Values estimated by a neural network

We ran ML-r2SCAN on Ni with I in solid solution (550 K) and found that its segregation free energy at grain boundaries (ΔF$_{seg}$) is -1.3 eV. When Ag with Bi in solid solution (600 K) is calculated with ML-r2SCAN, the segregation free energy at grain boundaries (ΔF$_{seg}$) is -0.3 eV. We ran ML-r2SCAN on W with Zn in solid solution (500 K) and found that its segregation free energy at grain boundaries (ΔF$_{seg}$) is -0.9 eV. We ran ML-r2SCAN on Mn in Ag at 750 K and found that its segregation free energy at grain boundaries (ΔF$_{seg}$) is 0.0 eV. We ran ML-r2SCAN on Ti with Co in solid solution (600 K) and found that its segregation free energy at grain boundaries (ΔF$_{seg}$) is -0.7 eV. When Ni with Se in solid solution (450 K) is calculated with ML-r2SCAN, the segregation free energy at grain boundaries (ΔF$_{seg}$) is -0.9 eV. When Al with Sc in solid solution (800 K) is calculated with ML-r2SCAN, the segregation free energy at grain boundaries (ΔF$_{seg}$) is -0.4 eV. We ran ML-r2SCAN on Mo with Tc in solid solution (600 K) and found that its segregation free energy at grain boundaries (ΔF$_{seg}$) is -0.4 eV. When Au with F in solid solution (450 K) is calculated with ML-r2SCAN, the segregation free energy at grain boundaries (ΔF$_{seg}$) is -0.5 eV. We ran ML-r2SCAN on Mo with Se in solid solution (600 K) and found that its segregation free energy at grain boundaries (ΔF$_{seg}$) is -1.5 eV. We ran ML-r2SCAN on Ni with H in solid solution (600 K) and found that its segregation free energy at grain boundaries (ΔF$_{seg}$) is -0.3 eV. We ran ML-r2SCAN on Ni with Ta in solid solution (500 K) and found that its segregation free energy at grain boundaries (ΔF$_{seg}$) is -0.5 eV. We ran ML-r2SCAN on Rh with Ba in solid solution (400 K) and found that its segregation free energy at grain boundaries (ΔF$_{seg}$) is -2.2 eV. We ran ML-r2SCAN on Pd with Rh in solid solution (450 K) and found that its segregation free energy at grain boundaries (ΔF$_{seg}$) is -0.1 eV. We ran ML-r2SCAN on Ag with I in solid solution (450 K) and found that its segregation free energy at grain boundaries (ΔF$_{seg}$) is -0.7 eV. When Se in Cu at 650 K is calculated with ML-r2SCAN, the segregation free energy at grain boundaries (ΔF$_{seg}$) is -0.8 eV.